Estimates for ideal, clean interfaces

ML-estimated r2SCAN+rVV10 predicts that the NbGa₃(001) (I4/mmm)/Tm₂O₂S(0001) (P3̄m1) interface (remark: this method failed a lab check: work of separation) has a work of separation of 1.4 J/m².